ML-r2SCAN predicts that BaZn6In12Ge6Pd2 [P-62m] has a bulk modulus of 62 GPa.

ML-r2SCAN gives a single barium impurity atom in alpha-Al a heat of solution from its element of 3.25 eV.

ML-r2SCAN+rVV10 with HSE06 band edges gives an Ag vacancy (V(Ag)) in HgAg2SiTe3S [No. 71] (optimal growth conditions for forming the defect) (remark: further charges may be stable) a formation energy with Fermi level in mid gap of 0.12 eV.

ML-r2SCAN predicts that Ir and Os on each other's sites in Sr2OsIrO6 [C2/m] (charge: 0) has an energy to exchange two nearby atoms of -0.09 eV.

ML-r2SCAN+rVV10 with HSE06 band edges predicts that Fm-3m Co(110) on I-42d CdSiAs2(110) (remark: this method failed a lab check) has an electron barrier of 0.66 eV.

ML-r2SCAN predicts that WTe2 [No. 166] (at 300 kelvin) has an isotopically pure lattice thermal conductivity of 17.2 W/(m K).

ML-r2SCAN predicts that a neutral In vacancy (V(In)) in InCa2N [No. 63] (In-rich growth conditions) has a defect formation energy of 1.09 eV.

ML-r2SCAN gives a Zn2Hf3N(111) slab [No. 227] a surface energy of 1.92 J/m².